Estimates for ideal, clean interfaces

SnNb₂O₆(100) (C2/c) covered by Pt₃Ge(101) (I4/mcm)
functional: ML-predicted r2SCAN+rVV10
remark: this method failed a lab check: work of separation
work of separation: 1.17 J/m²

Im-3m Li(100) on P42/mnm MgF2(100)
functional: ML-predicted r2SCAN+rVV10
remark: this method failed a lab check: work of separation
work of separation: 0.58 J/m²

Pd₁₃Te₃(100) (Fd3̄m) covered by NbIr(110) (P4/mmm)
functional: ML-predicted r2SCAN+rVV10
work of separation: 4.31 J/m²

ZnSb₂O₆(100) (P4₂/mnm) covered by HgIn(011̄2) (R3̄m)
functional: ML-predicted r2SCAN+rVV10
remark: this method failed a lab check: work of separation
work of separation: 1.22 J/m²

ZnGa₂O₄(111) (Fd3̄m) covered by Pd₃Sn(111) (Pm3̄m)
functional: ML-predicted r2SCAN+rVV10
remark: this method failed a lab check: work of separation
work of separation: 2.34 J/m²

Ag₂O(110) (Pn3̄m) covered by Ba₃SnO(110) (Pm3̄m)
functional: ML-predicted r2SCAN+rVV10
remark: this method failed a lab check: work of separation
work of separation: 2.32 J/m²

Cr₅B₃(101) (I4/mcm) covered by NbPd₃(001) (I4/mmm)
functional: ML-predicted r2SCAN+rVV10
work of separation: 5.42 J/m²

IrGe(011) (Pnma) covered by Pb(111) (Fm3̄m)
functional: ML-predicted r2SCAN+rVV10
work of separation: 1.63 J/m²

Pd₂Si(0001) (P6̄2m) covered by ScRh₃(111) (Pm3̄m)
functional: ML-predicted r2SCAN+rVV10
work of separation: 3.63 J/m²

NdTe(100) (Fm3̄m) covered by PtCoO₂(011̄2) (R3̄m)
functional: ML-predicted r2SCAN+rVV10
work of separation: 2.16 J/m²

TmIn₃(111) (Pm3̄m) covered by ZrRu(100) (Pm3̄m)
functional: ML-predicted r2SCAN+rVV10
work of separation: 3.38 J/m²

P63/mmc Be(10-11) on F-43m InP(110)
functional: ML-predicted r2SCAN+rVV10
remark: this method failed a lab check: work of separation
work of separation: 1.68 J/m²

CaCN₂(011̄2) (R3̄m) covered by Er₂O₂Se(011̄1) (P3̄m1)
functional: ML-predicted r2SCAN+rVV10
work of separation: 0.74 J/m²

Ba₂Nb₅O₉(001) (P4/mmm) covered by NbGe₂(101̄0) (P6₂22)
functional: ML-predicted r2SCAN+rVV10
work of separation: 1.69 J/m²

WB(112) (I4₁/amd) covered by ZrGe(010) (Pnma)
functional: ML-predicted r2SCAN+rVV10
work of separation: 3.19 J/m²

Cu₂CdSiSe₄(010) (Pmn2₁) covered by Y₃Ge₄(001) (Cmcm)
functional: ML-predicted r2SCAN+rVV10
remark: this method failed a lab check: work of separation
work of separation: 0.98 J/m²

RbDyO₂(101̄4) (R3̄m) covered by ZnSiAs₂(110) (I4̄2d)
functional: ML-predicted r2SCAN+rVV10
work of separation: 0.77 J/m²

Fm-3m ZrC(100) on P-3m1 CaMg2Sb2(0001)
functional: ML-predicted r2SCAN+rVV10
remark: this method failed a lab check: work of separation
work of separation: 0.96 J/m²

SnO₂(101) (P4₂/mnm) covered by TaB(111) (Cmcm)
functional: ML-predicted r2SCAN+rVV10
remark: this method failed a lab check: work of separation
work of separation: 3.01 J/m²

P4/mmm NbIr(100) on Cmmm Nb5B6(010)
functional: ML-predicted r2SCAN+rVV10
work of separation: 5.11 J/m²

P63/mmc Ti2GaC(0001) on P63/mcm Y5Si3(0001)
functional: ML-predicted r2SCAN+rVV10
work of separation: 3.07 J/m²

Na₂Se(110) (Fm3̄m) covered by AlB₂(0001) (P6/mmm)
functional: ML-predicted r2SCAN+rVV10
remark: this method failed a lab check: work of separation
work of separation: 0.71 J/m²

Pnma Mg2SiO4(010) on F-43m BAs(110)
functional: ML-predicted r2SCAN+rVV10
work of separation: 1.35 J/m²

Cu(001) deposited on rock salt-structured KCl(110)
functional: ML-predicted r2SCAN+rVV10
remark: this method failed a lab check: a work of adhesion's change between two substrates
work of separation: 0.54 J/m²